Estimated by a model fitted to DFT

- AlO2H(100)/CsAu(100): ML-predicted r2SCAN+rVV10 work of separation (WoS) 0.35 J/m2
- P6/mmm NbAu2(11-20) on P63/mmc Zr2InN(0001): ML-predicted r2SCAN+rVV10 work of separation (WoS) 4.31 J/m2
- MgAg(100)/InPO4(010): ML-predicted r2SCAN+rVV10 (remark: this method failed a lab check: work of separation) work of separation (WoS) 2.19 J/m2
- Fm-3m TbTe(100) on P6/mmm VB2(10-12): ML-predicted r2SCAN+rVV10 work of separation (WoS) 2.19 J/m2
- V3Si(100)/monoclinic Ga2O3(100): ML-predicted r2SCAN+rVV10 (remark: this method failed a lab check: work of separation) work of separation (WoS) 1.4 J/m2
- RuAl2(001)/SrF2(110): ML-predicted r2SCAN+rVV10 work of separation (WoS) 0.59 J/m2
- BiTi8O7(010)/Sr3As4(010): ML-predicted r2SCAN+rVV10 (remark: this method failed a lab check: work of separation) work of separation (WoS) 1.12 J/m2
- YB6(110)/PtAs2(100): ML-predicted r2SCAN+rVV10 (remark: this method failed a lab check: work of separation) work of separation (WoS) 2.06 J/m2
- LiO(11-20)/K3AuO(110): ML-predicted r2SCAN+rVV10 work of separation (WoS) 1.18 J/m2
- HoRh(111)/WC(10-10): ML-predicted r2SCAN+rVV10 work of separation (WoS) 3.88 J/m2
- hexagonal NbN(10-10)/Ba2Bi2O5(100): ML-predicted r2SCAN+rVV10 (remark: this method failed a lab check: work of separation) work of separation (WoS) 1.17 J/m2
- NiSb(0001)/Cu2HgSiSe4(010): ML-predicted r2SCAN+rVV10 (remark: this method failed a lab check: work of separation) work of separation (WoS) 1.81 J/m2
- Sn(100)/SrP(10-10): ML-predicted r2SCAN+rVV10 (remark: this method failed a lab check: work of separation) work of separation (WoS) 1.19 J/m2
- AlF3(10-14)/hexagonal Si3N4(10-10): ML-predicted r2SCAN+rVV10 work of separation (WoS) 0.95 J/m2
- P(010)/HgCdTe2(112) [zincblende (110)]: ML-predicted r2SCAN+rVV10 work of separation (WoS) 0.23 J/m2
- Cu(110)/Ti3O(0001): ML-predicted r2SCAN+rVV10 work of separation (WoS) 4.09 J/m2
- HoTl(110)/Dy2O3(110): ML-predicted r2SCAN+rVV10 (remark: this method failed a lab check: work of separation) work of separation (WoS) 1.98 J/m2
- Mo2C(101)/LaH2(111): ML-predicted r2SCAN+rVV10 work of separation (WoS) 2.58 J/m2
- Sr3Sn2O7(100)/Sr2Ta2O7(010): ML-predicted r2SCAN+rVV10 work of separation (WoS) 0.77 J/m2
- PdAs2(100)/SrF2(110): ML-predicted r2SCAN+rVV10 (remark: this method failed a lab check: work of separation) work of separation (WoS) 0.38 J/m2
- P4/mbm YB4(100) on Pbcn W2C(101): ML-predicted r2SCAN+rVV10 work of separation (WoS) 3.87 J/m2
- Ni3Ge(111)/DyH2(111): ML-predicted r2SCAN+rVV10 work of separation (WoS) 2.37 J/m2
- Fm-3m HfN(100) on Fm-3m LiCl(100): ML-predicted r2SCAN+rVV10 (remark: this method failed a lab check: work of separation) work of separation (WoS) 0.62 J/m2
- PrMg(100)/Ru(10-10): ML-predicted r2SCAN+rVV10 work of separation (WoS) 3.82 J/m2